crystal, symmetry, method, result
Na₂Sc₉B₁₆, P6̄m2, "ML-r2SCAN, quasi-harmonic to first order", r2SCAN-calculated average linear thermal expansivity at T = 300 K 9.2 10⁻⁶/K
Ga₃LaN₄, Pm, ML-r2SCAN meta-GGA, mean linear CTE at 300 K 6.1 10⁻⁶/K
In₂Ge₃Te₆S, Cc, ML-r2SCAN+rVV10, mean linear CTE at 300 K 12.4 10⁻⁶/K
FeCoB2, Pmmn, "ML-r2SCAN, quasi-harmonic to first order", r2SCAN-calculated average linear thermal expansivity at T = 300 K 7.5 10⁻⁶/K
BiAuHfTe₄, Cm, "ML-r2SCAN, quasi-harmonic to first order", r2SCAN-calculated average linear thermal expansivity at T = 300 K 15.6 10⁻⁶/K
CoZnGe, P4₂/mmc, ML-r2SCAN meta-GGA, mean linear CTE at 300 K 13.0 10⁻⁶/K
FeGa2S4, P-3m1, ML-r2SCAN+rVV10, mean linear CTE at 300 K 10.5 10⁻⁶/K
Zr6SiGa2, I41/amd, "ML-r2SCAN, quasi-harmonic to first order", r2SCAN-calculated average linear thermal expansivity at T = 300 K 8.0 10⁻⁶/K
PrAuSb₂, P4/nmm, "ML-r2SCAN, quasi-harmonic to first order", r2SCAN-calculated average linear thermal expansivity at T = 300 K 16.1 10⁻⁶/K
FrKNaBi, P3̄m1, ML-r2SCAN meta-GGA, mean linear CTE at 300 K 32.8 10⁻⁶/K
KTaB₂O₆, Pmn2₁, ML-r2SCAN meta-GGA, mean linear CTE at 300 K 9.8 10⁻⁶/K
Hf₃W₂Si₄, P6̄2m, "ML-r2SCAN, quasi-harmonic to first order", r2SCAN-calculated average linear thermal expansivity at T = 300 K 6.7 10⁻⁶/K
InAl₂As₃, Cc, "ML-r2SCAN+rVV10, quasi-harmonic to first order", r2SCAN-calculated average linear thermal expansivity at T = 300 K 4.6 10⁻⁶/K
Na₃UCuSe₂S₃, P2, "ML-r2SCAN+rVV10, quasi-harmonic to first order", r2SCAN-calculated average linear thermal expansivity at T = 300 K 23.7 10⁻⁶/K
PtVS, P2₁3, ML-r2SCAN meta-GGA, mean linear CTE at 300 K 9.1 10⁻⁶/K
Ca2Ir, Cmcm, "ML-r2SCAN, quasi-harmonic to first order", r2SCAN-calculated average linear thermal expansivity at T = 300 K 13.5 10⁻⁶/K